Crystal	Symmetry	Theory	Distance to the next conduction band [eV]
Li₃Ba₄Sb₃P	Fdd2, no. 43	ML-r2SCAN+rVV10	0.1